NdPtSb (No. 186) by ML-r2SCAN meta-GGA -> ρ 10.5 g/cm3
Sr2Mg5Zn4 (No. 12) by ML-r2SCAN meta-GGA -> ρ 3.46 g/cm3
RaV2Sb (No. 40) by ML-r2SCAN meta-GGA -> ρ 6.53 g/cm3
Mn4SnTe2 (No. 139) by ML-r²SCAN+rVV10 -> ρ 5.72 g/cm3
SrPt2Sn3 (No. 12) by ML-r2SCAN meta-GGA -> ρ 9.9 g/cm3
NaBiSeS (No. 12) by ML-HSE06 hybrid DFT -> ρ 5.50 g/cm3
K2Rb3RuTi6 (C2/m) by ML-r2SCAN meta-GGA -> ρ 2.78 g/cm3
Al4TaN5 (No. 156) by ML-r2SCAN meta-GGA -> ρ 5.72 g/cm3